Calculated results with some random noise added

At the approximate HSE06 level, a defect pair of a Mg atom occupying an Al lattice site and a C atom occupying an O lattice site in alpha-alumina (remark: the host may rearrange around C_O–Mg_Al(+3)) shows a transition level ε(3+/2+) measured from the VBM of 1.86 eV.

At the approximate HSE06 level, a defect pair of a Sr atom occupying a Hf lattice site and a Mg atom occupying a Hf lattice site in polar orthorhombic hafnium oxide [Pca2_1] (remark: the host may rearrange around Mg_Hf–Sr_Hf(-2)) shows a transition level ε(2-/4-) measured from the VBM of 2.01 eV.